Values estimated by a neural network for known or invented materials (not calculations)

| formula | theory | remark | separation work [J m⁻²] |
|---|---|---|---|
| interface between Pd(111) and CoSi(110) (FeSi structure) | ML-r2SCAN+rVV10 | this method failed a lab check | 3.9 |
| interface between CuZn(110) and Ni2Si(101) (Co2Si structure) | ML-r2SCAN+rVV10 | this method failed a lab check | 3.2 |
| interface between Pt(111) and Si-terminated RuSi(111) (caesium chloride structure) | ML-r2SCAN+rVV10 | this method failed a lab check | 3.8 |
| Re(0001) on CoSi2(111) (fluorite structure) | ML-r2SCAN+rVV10 | this method failed a lab check | 4.3 |